Estimated by a model fitted to DFT

With ML-predicted r2SCAN+rVV10, we obtain for hexagonal Ta2AlC(0001) on a rhombohedral AlF3(0001) substrate (remark: this method failed a lab check: work of separation) a work of separation of 1.39 J/m².
Calculations on fluorite-type PrH2(111) on a hexagonal AlN(10-10) substrate with ML-predicted r2SCAN+rVV10 (remark: this method failed a lab check: work of separation) yield a work of separation of 1.48 J/m².
Calculations on P63/mcm Hf5Ge3(10-10) on Pm-3m ZrRu(110) with ML-predicted r2SCAN+rVV10 yield a work of separation of 4.27 J/m².
Calculations on monoclinic Nb2Se(001) on a rhombohedral SrZrN2(10-14) substrate with ML-predicted r2SCAN+rVV10 (remark: this method failed a lab check: work of separation) yield a work of separation of 1.44 J/m².
Calculations on trigonal Ti2O(01-11) on an orthorhombic YSi(111) substrate with ML-predicted r2SCAN+rVV10 yield a work of separation of 2.4 J/m².
With ML-predicted r2SCAN+rVV10, we obtain for tetragonal FePd(101) on a tetragonal ZrS(001) substrate a work of separation of 1.41 J/m².
With ML-predicted r2SCAN+rVV10, we obtain for Fm-3m Ir(100) on P63/mcm Nb5N6(10-12) a work of separation of 3.49 J/m².
With ML-predicted r2SCAN+rVV10, we obtain for tetragonal Ti5Te4(100) on a cubic ScB12(110) substrate a work of separation of 1.48 J/m².
Calculations on P4/mmm MnGa(001) on I-42d CdSiAs2(110) with ML-predicted r2SCAN+rVV10 (remark: this method failed a lab check: work of separation) yield a work of separation of 2.41 J/m².
Calculations on Fdd2 Au2O3(110) on Fm-3m SrF2(110) with ML-predicted r2SCAN+rVV10 yield a work of separation of 0.98 J/m².
With ML-predicted r2SCAN+rVV10, we obtain for cubic YH2(111) on a bcc Li(110) substrate a work of separation of 0.9 J/m².
Calculations on C15 YRh2(110) on a rock-salt LiI(110) substrate with ML-predicted r2SCAN+rVV10 (remark: this method failed a lab check: work of separation) yield a work of separation of 0.96 J/m².